Estimated by a model fitted to DFT

Task: estimate the surrogate HSE result for a Ta–W defect pair (Ta_Hf–W_Hf) in monoclinic hafnium oxide in P21/c.
Answer: complex binding energy (positive if bound) for Ta_Hf^× + W_Hf′ -> (Ta_Hf-W_Hf)′ 0.17 eV

Q: What does surrogate HSE give for a B–Br defect pair (B_C–Br_C) in 4H-silicon carbide?
A: The complex binding energy (positive if bound) for EF = Ev + Eg/2 is 1.41 eV.